Values estimated by a neural network for materials that may not exist (not first-principles results):

interface between Mn₃GaC and H-terminated diamond(110) by ML-r²SCAN -> interface energy 1.86 J m⁻²
WGe2 on In2AsP(110) by ML-r²SCAN -> interface energy 1.22 J m⁻²
HfRh on CdSe(000-1) by ML-r²SCAN -> interface energy -0.05 J m⁻²
interface between PdSn and Si(001) by ML-r²SCAN -> interface energy 0.74 J m⁻²